Machine-learning estimates, not calculations

crystal  symmetry  case  functional  remark  result
beta-Ga$_{2}$O$_{3}$  -  $\mathrm{Ni_{Ga}}$-$\mathrm{La_{Ga}}$  ML-estimated HSE06  shallow levels aren't counted  transition level above valence band (0/-1) 1.58 eV
wurtzite AlN  P63mc  vacancy of N next to a vacancy of N  ML-HSE06  shallow levels aren't counted  transition level above valence band (+3/+2) 0.57 eV
α-quartz SiO2  P3221  Ba on Si's site next to C on O's site  ML-HSE06  shallow levels aren't counted  transition level above valence band (+2/+1) 2.31 eV
monoclinic HfO$_{2}$  P2$_{1}$/c  $\mathrm{Si_{O}}$-$\mathrm{La_{Hf}}$  estimated HSE06  shallow levels aren't counted  transition level above valence band (-1/-2) 3.78 eV
bromellite (BeO)  -  $\mathrm{Ni_{i}}$-$\mathrm{V_{O}}$  ML-HSE06  shallow levels aren't counted  transition level above valence band (-2/-3) 8.79 eV
4H-SiC  P6$_{3}$mc  $\mathrm{O_{i}}$-$\mathrm{In_{C}}$  ML-predicted HSE06  shallow levels aren't counted  transition level above valence band (-1/-3) 2.94 eV
corundum (Al$_{2}$O$_{3}$)  -  $\mathrm{Sn_{Al}}$-$\mathrm{C_{Al}}$  estimated HSE06  shallow levels aren't counted  transition level above valence band (0/-2) 5.32 eV
beta-Si$_{3}$N$_{4}$  -  $\mathrm{Li_{Si}}$-$\mathrm{Ge_{Si}}$  surrogate HSE06  shallow levels aren't counted  transition level above valence band (-3/-5) 5.74 eV
rhombohedral perovskite LaAlO$_{3}$  -  $\mathrm{Sc_{Al}}$-$\mathrm{K_{Al}}$  estimated HSE06  shallow levels aren't counted  transition level above valence band (+2/+1) 0.44 eV
monoclinic ZrO2  P21/c  Ga on O's site next to Ti on Zr's site  ML-HSE06  shallow levels aren't counted  transition level above valence band (-1/-2) 4.1 eV
HfSiO$_{4}$  I4$_{1}$/amd  $\mathrm{Si_{Hf}}$-$\mathrm{C_{Hf}}$  ML-HSE06  shallow levels aren't counted  transition level above valence band (-2/-3) 5.45 eV